Task: estimate the ML-DFT (r2SCAN) result for VPtTa2 [Pmmm, orthorhombic].
Answer: states at the Fermi level 0.74 per eV per atom